# A fitted model's guesses for materials that may not exist

Q: What does ML-r2SCAN+rVV10 with HSE06 band edges give for the trigonal silicon nitride (10-10)/orthorhombic calcium titanate (010) interface?
A: The valence offset (film less substrate) is 1.65 eV.

Q: What does ML-r2SCAN+rVV10 with HSE06 band edges give for the monoclinic strontium metaniobate (101)/cubic boron nitride (110) interface?
A: The valence offset (film less substrate) is -1.62 eV.

Task: estimate the ML-r2SCAN+rVV10 with HSE06 band edges result for the orthorhombic Ba3P4(110)/orthorhombic AlGaN2(100) [wurtzite (11-20)] interface, lattice match 2.
Answer: valence offset (film less substrate) 1.97 eV

Q: What does ML-r2SCAN+rVV10 with HSE06 band edges give for the rhombohedral rubidium iodate (11-20)/chalcopyrite copper indium telluride (103) interface?
A: The valence offset (film less substrate) is -2.72 eV.